Surrogate-model predictions

R-3m Y2C(0001) on Pbcn FeAl3Si2(001) by estimated r2SCAN+rVV10 -> work of separation 2.68 J/m²
P6/mmm LaZn5(0001) on Pa-3 PdSb2(111) by estimated r2SCAN+rVV10 -> work of separation 2.4 J/m²
LaNbO4(010) [C2/c]/ZnF2(100) [P42/mnm] stack by estimated r2SCAN+rVV10 -> work of separation 0.82 J/m²
CaAg(001) [Cmcm]/Co(100) [Fm-3m] stack by estimated r2SCAN+rVV10 -> work of separation 2.29 J/m²
Ta2C(01-11) [P-3m1]/TmNiSb(110) [F-43m] stack by estimated r2SCAN+rVV10 (remark: this method failed a lab check: work of separation) -> work of separation 2.69 J/m²
YGe(001) [Cmcm]/ZrSi(111) [Cmcm] stack by estimated r2SCAN+rVV10 -> work of separation 1.86 J/m²
YCu5(10-10) [P6/mmm]/TaGe2(10-11) [P6222] stack by estimated r2SCAN+rVV10 -> work of separation 2.71 J/m²
AgBr(100) [Fm-3m]/SnTe(100) [Fm-3m] stack by estimated r2SCAN+rVV10 -> work of separation 0.47 J/m²
Pb(111) [Fm-3m]/Nb5Se4(110) [I4/m] stack by estimated r2SCAN+rVV10 -> work of separation 0.83 J/m²
PdAs2(100) [Pa-3]/Ir3Si(001) [I4/mcm] stack by estimated r2SCAN+rVV10 -> work of separation 3.21 J/m²
CoSi2(110) [Fm-3m]/BaO(100) [Fm-3m] stack by estimated r2SCAN+rVV10 (remark: this method failed a lab check: work of separation) -> work of separation 0.98 J/m²
AgAuF4(110) [I4/mcm]/GeSe(001) [Pnma] stack by estimated r2SCAN+rVV10 -> work of separation 0.48 J/m²